| Compound | Functional | Remark | Electron barrier from the first layer into the second [eV] |
|---|---|---|---|
| InGaN (In fraction 0.25)/InAlN (In fraction 0.25) interface, coherently strained to (10−10)-oriented Al0.35Ga0.65N | ML-HSE06 + spin-orbit coupling | this method failed a lab check | 0.65 |